These notes report only estimates from a machine-learned model of what the named methods would give, not calculations or measurements. Some random noise has been added.

This section concerns the amorphous ScTaO4/Si(001) heterointerface hosting the Co interstitial (remark: an idealized interface; a learned potential made the glass), whose interface segregation energy (lowest-energy interface site minus semiconductor bulk site) in surrogate r2SCAN is about -0.21 eV.
The surrogate HSE06 result for the neutral-state binding energy of the 1NN complex of substitutional Au on the Hf site with the Al_Hf substitutional defect in monoclinic HfO2 is about 0.84 eV.
Applied to the Ni_i defect as a nearest neighbour of an interstitial W atom in Si2N2O, surrogate HSE06 gives the pair binding strength (energy by which the neutral pair lies below its separate neutral constituents) as about 2.0 eV.
Surrogate r2SCAN+rVV10 interfacial work of separation for the Cu(001)/SiC(11-20) (4H structure) boundary decorated with O at a coverage of 0.25 ML (remark: this method failed its lab check): 2.5 J/m2.
Within the surrogate r2SCAN approximation, the relaxed work of separation (cost per unit area of detaching the film, with the impurity on the more favourable face) for the Sr(111)/W-ended tungsten carbide-type WC(0001) stack with N at a coverage of 1.71 ML between the layers (remark: not checked against measurements) takes the value 3.07 J/m2.
The surrogate r2SCAN value of the interface segregation energy (lowest-energy interface site minus semiconductor bulk site) for a single Pt interstitial where Ca5Ge3 (relaxed from COD 1525750) meets Si(001) (remark: an idealized interface) is about -1.9 eV.
Next is Sb at a site normally held by Ge at the buried interface of Pd (fcc)-covered Ge(001) (remark: an idealized interface), where surrogate r2SCAN puts the segregation energy (final minus initial energy as the dopant leaves the semiconductor interior for the best interface site) at -1.0 eV.
The surrogate r2SCAN segregation energy (minimum dopant energy over interface sites minus its energy within the semiconductor) for interstitial Pt at the junction of RhSi and SiGe(001) (remark: an idealized interface) is -2.20 eV.
For the segregation energy (minimum dopant energy over interface sites minus its energy within the semiconductor) of an interstitial Cu atom placed at the Li (bcc)-on-Si(001) interface (remark: an idealized interface), surrogate r2SCAN yields about -0.2 eV.
Surrogate HSE06 pair binding energy (energy of the isolated neutral defects minus that of the neutral pair) for SiGe, ordered as zinc blende (the real alloy is random) with one F atom in place of a host Ge atom sitting right next to Sr substituting for Si: 3.82 eV.
